Estimates from a network trained on simulations for known or invented materials.

| Formula | Space group | Case | Theory | Remark | Result |
|---|---|---|---|---|---|
| Mn3In2Si6Se2S18 | P-1 | - | ML-r²SCAN | - | mean electron effective mass 5 electron masses |
| VB2 | P6/mmm | - | ML-r2SCAN, quasi-harmonic to first order | - | mean linear thermal expansion at 300 K by r2SCAN 6 10⁻⁶/K |
| amorphous Si73Y27 oxynitride with 40% N | - | - | an ML model of a learned potential | - | density 3.5 g/cm³ |
| CuSn2O5 | P-1, No. 2 | - | ML-r2SCAN+U | - | shear modulus 63 GPa |
| amorphous Ta–La–B (67 at.% Ta, 11 at.% La and 22 at.% B) | - | - | ML-r²SCAN | a learned potential made the glass | density 13.1 g/cm³ |
| NaErS2(0001)/zinc telluride (110) | - | - | ML-r2SCAN+rVV10 with HSE06 band edges | 4f levels left out | valence offset (film less substrate) 1.1 eV |
| Dy5OS4 | I4_1/a, No. 88 | (001) surface | ML-r²SCAN | - | surface energy 0.7 J/m² |
| Ba3AlSb3 | Pnma, No. 62 | (101) surface | ML-r²SCAN | - | surface energy 0.4 J/m² |
| amorphous SiBKOx (Si:B:K = 66:28:6) | - | - | ML-r2SCAN+rVV10 | a learned potential made the glass | density 2.1 g/cm³ |
| Hf13Al3Ge2N14 | P63/mmc | (0001) surface | ML-r²SCAN | - | work function 4.9 eV |
| BaMn4Ni2S10 | Pnma, No. 62 | - | ML-r2SCAN+rVV10 | - | plasma frequency 1.0 eV |
| a-Sm0.9Hf0.1O1.55/silicon heterojunction | - | - | ML-r2SCAN with hybrid band edges | a learned potential made the glass; this method failed a lab check; 4f levels left out | electron barrier 1.6 eV |
| Ca3Pt2O7 | Imm2 | - | ML-HSE | - | predicted band gap 1.7 eV |
| Cs2Al2Sb2As3 | P-1, No. 2 | (010) surface, from the bulk band edges | ML-r2SCAN+rVV10 | - | ionization potential 2.5 eV |
| Ni alloyed with Br (T = 550 K) | - | - | ML-r²SCAN | - | free energy of segregation to grain boundaries -1.3 eV |
| amorphous Mg61Nb22Al17 | - | - | ML-r²SCAN | a learned potential made the glass | density 3.2 g/cm³ |
| BaAgP(10-10) on a hexagonal silicon nitride (10-10) substrate | - | - | ML-r2SCAN+rVV10 | this method failed a lab check | work of separation 1.6 J/m² |
| Mg2Pd9Sn | P4/mmm, No. 123 | - | ML-r²SCAN | - | predicted band gap 0.0 eV |
| Si3Ni4B3Os8 | I4_1/amd, No. 141 | - | ML-r2SCAN, quasi-harmonic to first order | - | mean linear thermal expansion at 300 K by r2SCAN 6 10⁻⁶/K |
| film of Ti3Pd5 on germanium(110) | - | - | ML-r²SCAN | - | interface energy 0.2 J/m² |
| largely disordered MgMo on amorphous HfO2 with 7 O/nm² between them | - | - | ML-r²SCAN | a learned potential made the glass | unrelaxed work of separation 3.4 J/m² |
| Sr2NiTaO6 | I4/m, No. 87 | paired Sr-on-Ta and Ta-on-Sr antisites, charge: 0 | ML-r2SCAN+U | - | energy to exchange two nearby atoms 4.9 eV |
| amorphous As11Ga5Se52S32 | - | - | an ML model of a learned potential | - | density 3.5 g/cm³ |
| Li4Cu3NiF12 | R-3, No. 148 | - | ML-HSE | - | predicted band gap 4.5 eV |